compound & method & remark & result \\
\hline
a-Ga3S11Se86 & ML-r2SCAN+D3 & a learned potential made the glass & predicted gap without tail states 1.59 eV \\
amorphous Si70Ta22La8 oxide & ML-r²SCAN & a learned potential made the glass & predicted gap with tail states 4.09 eV \\
a-Si0.82Sc0.13Y0.05O1.91 & ML-HSE06 & a learned potential made the glass & predicted gap with tail states 5.91 eV \\
amorphous Si75Y14Ta11 oxynitride with 12% N & ML-HSE06 & a learned potential made the glass & predicted gap with tail states 4.42 eV \\
a-As5S83Se12 & ML-r2SCAN+D3 & a learned potential made the glass & predicted gap without tail states 2.32 eV \\
amorphous Y57As43 oxide & ML-r²SCAN & a learned potential made the glass & predicted gap with tail states 3.87 eV \\
amorphous Ge27As15Se58 & ML-r2SCAN+D3 & a learned potential made the glass & predicted gap without tail states 1.62 eV \\
a-Al0.51Si0.31La0.18O1.655 & ML-r²SCAN & a learned potential made the glass & predicted gap with tail states 4.29 eV \\
amorphous Sb6Si6Ge88 & ML-r2SCAN+D3 & a learned potential made the glass & predicted gap without tail states 1.31 eV \\
a-Ta0.49Y0.27Ti0.24O2.11 & ML-HSE06 & a learned potential made the glass & predicted gap with tail states 4.44 eV \\
amorphous (SiO₂)₀.₉₅₃(La₂O₃)₀.₀₄₇ & ML-HSE06 & a learned potential made the glass & predicted gap with tail states 6.06 eV \\
amorphous Sb40Y26Mg18Sr16 oxide & ML-r²SCAN & a learned potential made the glass & predicted gap with tail states 3.29 eV \\
a-Si0.35Ta0.34Al0.31O2.015 & ML-r²SCAN & a learned potential made the glass & predicted gap with tail states 3.76 eV \\
a-Ga9Ge22S69 & ML-HSE06 & a learned potential made the glass & predicted gap without tail states 2.85 eV \\
amorphous Sb22Ge11Se54S13 & ML-r2SCAN+D3 & a learned potential made the glass & predicted gap without tail states 1.64 eV \\
amorphous As68Ta32 oxide & ML-r²SCAN & a learned potential made the glass & predicted gap with tail states 3.44 eV \\